A fitted model's guesses for materials that may not exist

When a substitutional Tm impurity at the La site (TmLa) in LaAlO3 (LAO) [R-3c] is calculated with ML-r2SCAN with HSE06 band edges (remark: further charges may be stable; 4f levels left out), the transition level above valence band (0/-1) is 5.5 eV.
When Co2AlO4 [Imma] is calculated with ML-r2SCAN+U and HSE06, the static dielectric constant is 9.
When amorphous (Al2O3)0.355(MgO)0.582(Ta2O5)0.064 is calculated with ML-r2SCAN (remark: a learned potential made the glass), the formation energy is -3.0 eV/atom.
We ran ML-r2SCAN+rVV10 on the (110) surface of RhPd3In8 [P2/m] and found that its work function is 4.3 eV.
We ran ML-r2SCAN+rVV10 with HSE06 band edges on KErTe2(0001) [R-3m] contacted by ruthenium(0001) [P63/mmc], fit 2 (remark: this method failed a lab check; 4f levels left out) and found that its electron barrier is 2.0 eV.
We ran ML-r2SCAN on NbO6V2 [P4/mmm] and found that its formation energy is -2.7 eV per atom.
When CaS12Se4Th6Zn3 [R-3m] is calculated with ML-HSE06, the estimated band gap is 2.4 eV.
We ran ML-r2SCAN on GaO6TmW [P-31c] and found that its static dielectric constant is 28.
We ran ML-r2SCAN on the a-Al2O3/crystalline W3TaC4 interface (remark: a learned potential made the glass) and found that its unrelaxed work of separation is 1.3 J/m².
When a neutral vacancy on the O sublattice (VO) in stibiocolumbite (NbO4Sb) (under oxygen-rich conditions) is calculated with ML-r2SCAN, the formation energy is 4.5 eV.
We ran ML-r2SCAN+U on MnCrO4 [C2/m] and found that its static dielectric constant is 10.
When amorphous Ga38Si23Te39 (at.%) is calculated with ML-r2SCAN (remark: a learned potential made the glass), the static dielectric constant is 16.
When BaIrS4 [P1] is calculated with ML-r2SCAN, the shear modulus is 19 GPa.
When a rhodium(001) coating on zirconia(210) (polar orthorhombic hafnia structure) is calculated with ML-r2SCAN+rVV10 with HSE06 band edges, the electron barrier is 2.5 eV.
When Gd3O7V [P-1] is calculated with ML-r2SCAN, the mean electron effective mass is 10 electron masses.
When amorphous Si17Sb19Te27Se37 (at.%) is calculated with ML-HSE06 (remark: a learned potential made the glass), the estimated gap without tail states is 2.0 eV.